Output of a DFT surrogate for known or invented materials (not calculations):

| Crystal | Symmetry | System | Functional | Remark | Result |
|---|---|---|---|---|---|
| CaPd2 | Imma | neutral Ca vacancy, Ca-rich regime | ML-r²SCAN | - | energy of formation 3.13 eV |
| Se-S-Ga-Ge glass (27 at.% S, 19 at.% Ga and 14 at.% Ge, balance Se) | - | - | ML-r2SCAN+rVV10 | a learned potential made the glass | formation energy relative to the pure elements -0.39 eV per atom |
| Bi3ScO6 | Ia-3 | migration of the Bi vacancy, ion charge: 2, path: the easiest | ML-r2SCAN on a learned potential's paths | - | migration energy barrier 1.52 eV |
| Rh3Ga2P2 | R-3m | (10-11) surface | ML-r2SCAN+rVV10 | - | vacuum work function 4.75 eV |
| Zn0.9375Cd0.0625S0.375Te0.625/In0.4375Ga0.5625As on a (001) AlAs substrate | - | - | ML-HSE06+SOC | this method failed a lab check | valence band offset E_v(Zn0.9375Cd0.0625S0.375Te0.625) − E_v(In0.4375Ga0.5625As) -0.27 eV |
| WMnFeMg | F-43m | neutral Fe vacancy, Fe-rich regime | ML-r²SCAN | - | energy of formation 1.14 eV |
| Mg15SiGe2As6(02-21) slab | R-3m | - | ML-r2SCAN+rVV10 | - | specific surface energy 0.80 J/m² |
| BaTh2S5 | P21/c | - | ML-r2SCAN+rVV10 | - | ΔH_f -2.41 eV per atom |
| CsNaSb | C2/m | - | ML-r2SCAN+rVV10 | - | effective hole mass 0.98 m₀ |
| Se-Ga-Bi-Te glass (12 at.% Ga, 8 at.% Bi and 5 at.% Te, balance Se) | - | - | ML-r2SCAN with HSE06's shift | a learned potential made the glass; this method failed a lab check | estimated Tauc gap 1.18 eV |
| H31C32N7 | Cc | neutral N vacancy, N-rich | ML-r²SCAN | - | energy of formation 0.95 eV |
| Na4YMn3Pd2O11 | P2_1 | - | ML-r2SCAN+U | - | estimated VBM–CBM gap 0.85 eV |
| TlErS2 (0001) (R-3m) on top of HoAuSn (110) (F-43m) | - | - | ML-r2SCAN+rVV10 with HSE06 band edges | 4f levels left out | valence band offset E_v(TlErS2) − E_v(HoAuSn) -0.95 eV |
| interface between Al (111) and matlockite-structured BiOCl (001) | - | - | ML-r2SCAN+rVV10 with HSE06 band edges | - | Φ_Bn -0.12 eV |
| Sr8Ca8Ir2Pd5Pt5 | P4/mmm | - | ML-r²SCAN | - | estimated VBM–CBM gap 0.00 eV |
| Na2MnMoO4 | I-42m | - | ML-r²SCAN | - | bulk modulus B 80 GPa |
| SrTi(BO3)2 | R-3 | - | ML-r2SCAN+rVV10 | - | bulk modulus B 124 GPa |
| KNbO3/BaHf0.25Ti0.75O3 on a (001) Ba0.5Sr0.5TiO3 substrate | - | - | an ML model of a dielectric-dependent hybrid+SOC | this method failed a lab check | valence band offset E_v(KNbO3) − E_v(BaHf0.25Ti0.75O3) 0.02 eV |
| Cr3(V2O7)2 | P-1 | - | ML-HSE06 | - | high-frequency dielectric constant 5.57 |
| CrFe2W | Ama2 | (110) surface | an ML model of the study of adsorption in HSE06+D4 (starting from r2SCAN's structures) | - | energy of adsorption of OH from the D4-corrected HSE06 hybrid functional -1.53 eV |
| KMgBeBr5 | P-3m1 | - | ML-r2SCAN+rVV10 | - | electron band mass 0.35 m₀ |
| crystalline CdW gate on a-ZrO2, interfacial oxygen 2 nm⁻² | - | - | ML-r²SCAN | a learned potential made the glass; this method failed a lab check | metal gate effective work function 3.95 eV |
| Mg3Ga | P63/mmc | neutral Mg vacancy, Mg-rich | ML-r²SCAN | - | energy of formation 0.30 eV |
| copper(I) aluminate (CuAlO2) | R-3m | Mn substitutional on Al | ML-r2SCAN with HSE06 band edges | further charges may be stable | donor level (+/0) above E_v 1.14 eV |